{"compound": "amorphous Sb24S50Te26", "method": "ML-r2SCAN+D3", "remark": "a learned potential made the glass", "formation energy per atom [eV per atom]": -0.05}
{"compound": "amorphous Sb75Sr18Pt7 oxide", "method": "ML-DFT-r2SCAN", "remark": "a learned potential made the glass", "formation energy per atom [eV per atom]": -1.99}
{"compound": "a-Si₂₅.₂Y₈.₅Al₅O₄₂.₃N₁₉", "method": "ML-DFT-r2SCAN", "remark": "a learned potential made the glass", "formation energy per atom [eV per atom]": -2.50}
{"compound": "a-GaAsSe (atomic ratio Ga:As:Se = 7:30:63)", "method": "ML-r2SCAN+D3", "remark": "a learned potential made the glass", "formation energy per atom [eV per atom]": -0.11}
{"compound": "a-Si₁₇.₂Al₁₃.₅La₅.₉O₆₃.₄", "method": "ML-DFT-r2SCAN", "remark": "a learned potential made the glass", "formation energy per atom [eV per atom]": -3.13}
{"compound": "a-GeSbTeS (atomic ratio Ge:Sb:Te:S = 17:15:63:5)", "method": "ML-r2SCAN+D3", "remark": "a learned potential made the glass", "formation energy per atom [eV per atom]": 0.02}
{"compound": "amorphous Si93Ti7 oxynitride with 6% N", "method": "ML-DFT-r2SCAN", "remark": "a learned potential made the glass", "formation energy per atom [eV per atom]": -2.79}
{"compound": "amorphous Si84La16 oxide", "method": "ML-DFT-r2SCAN", "remark": "a learned potential made the glass", "formation energy per atom [eV per atom]": -3.04}
{"compound": "amorphous Al53Mg23Ti17Si7 oxide", "method": "ML-DFT-r2SCAN", "remark": "a learned potential made the glass", "formation energy per atom [eV per atom]": -3.07}
{"compound": "amorphous 89SiO2-11TiO2 (mol%)", "method": "ML-DFT-r2SCAN", "remark": "a learned potential made the glass", "formation energy per atom [eV per atom]": -2.94}
{"compound": "a-GaAsTeSe (atomic ratio Ga:As:Te:Se = 22:31:41:6)", "method": "ML-r2SCAN+D3", "remark": "a learned potential made the glass", "formation energy per atom [eV per atom]": -0.11}
{"compound": "amorphous Al26Ge6Te68", "method": "ML-r2SCAN+D3", "remark": "a learned potential made the glass", "formation energy per atom [eV per atom]": -0.20}
{"compound": "a-Si₃₃Sc₅.₄O₃₇N₂₄.₇", "method": "ML-DFT-r2SCAN", "remark": "a learned potential made the glass", "formation energy per atom [eV per atom]": -2.18}
{"compound": "a-GeSiSbSe (atomic ratio Ge:Si:Sb:Se = 27:22:15:36)", "method": "ML-r2SCAN+D3", "remark": "a learned potential made the glass", "formation energy per atom [eV per atom]": -0.07}
{"compound": "a-GaSbS (atomic ratio Ga:Sb:S = 13:10:77)", "method": "ML-r2SCAN+D3", "remark": "a learned potential made the glass", "formation energy per atom [eV per atom]": -0.19}
{"compound": "amorphous Ga21Sb23Se56", "method": "ML-r2SCAN+D3", "remark": "a learned potential made the glass", "formation energy per atom [eV per atom]": -0.38}